ML-r²SCAN+rVV10 predicts that ML PbI2 supported on Nb(110) has a work of adhesion W_adh for rigid separation of 2.29 J m⁻².
ML-r²SCAN+rVV10 predicts that monolayer WSi2N4 on AuAl2(111) has a work of adhesion W_adh for rigid separation of 0.30 J m⁻².
ML-r²SCAN+rVV10 predicts that ML Bi2Se3 supported on NbN(100) has a work of adhesion W_adh for rigid separation of 1.55 J m⁻².
ML-r²SCAN+rVV10 predicts that ML MoTe2 supported on TaC(100) has a work of adhesion W_adh for rigid separation of 0.81 J m⁻².